Approximate values from a learned model for known or invented materials:

When Cr$_{5}$Ca$_{3}$Ba$_{2}$O$_{20}$ [C2/c, #15] is calculated with ML-r²SCAN+rVV10, the bulk modulus is 55 GPa. When P on Be's site in KBe4P3 [R-3m] is calculated with ML-r²SCAN with HSE06 band edges (remark: further charges may be stable), the (+1/0) defect level above the top of the valence band is 0.78 eV. When Zn$_{2}$RaBaB$_{4}$O$_{10}$ [C2, #5] is calculated with ML-r²SCAN+rVV10, the heat of formation is -2.62 eV/atom. We ran ML-r²SCAN on NiBe$_{2}$Ge$_{4}$Se$_{3}$ [Fmm2, #42] and found that its estimated band gap is 0.00 eV. We ran ML-r²SCAN on RhCuH$_{6}$ [R-3, #148] (remark: without LO-TO splitting) and found that its top zone-centre optical mode is 2118 cm-1. When CrTi/a-SiO$_{2}$ is calculated with ML-r²SCAN (remark: a learned potential made the glass), the ideal work of separation with unrelaxed surfaces is 2.94 J/m^2. When a neutral N vacancy in Y$_{8}$N$_{7}$ [Fm-3m, #225] (in the nitrogen-rich limit) is calculated with ML-r²SCAN, the ΔE$_{f}$ is 4.25 eV. When the B2 TbMg (110)/rhombohedral B$_{6}$As (10-11) contact is calculated with ML-r²SCAN+rVV10 with HSE06 band edges (remark: this method failed a lab check; 4f levels left out), the electron Schottky barrier is 1.21 eV. We ran ML-r²SCAN on Ta$_{4}$Ba$_{5}$O$_{14}$ [Amm2, #38] and found that its shear modulus μ is 72 GPa. When AlGaAuCuSe$_{4}$ [I-4, #82] is calculated with ML-HSE, the heat of formation is -0.61 eV/atom. We ran ML-r²SCAN with HSE06 band edges on N vacancy in Ba2CaN2 [I4/mmm] (in the growth that favours it most) (remark: further charges may be stable) and found that its energy of defect formation with the Fermi level at the gap centre is -0.32 eV. We ran ML-r²SCAN+rVV10 on the PtTe–1L α-In$_{2}$Se$_{3}$ (octahedral In down) interface and found that its work of separation without relaxation is 0.36 J/m^2.